Estimates from a network trained on simulations:

Formula, Theory, Remark, Energy per unit area required to separate the layers [J/m^2]
Nb2Te5 bilayer, ML-r2SCAN+rVV10, this method failed a lab check, 0.363
Al2Ge4O11 bilayer, ML-r2SCAN+rVV10, this method failed a lab check, 0.335
MnTe bilayer, ML-r2SCAN+rVV10, this method failed a lab check, 0.318
LaSe3 bilayer, ML-r2SCAN+rVV10, this method failed a lab check, 0.343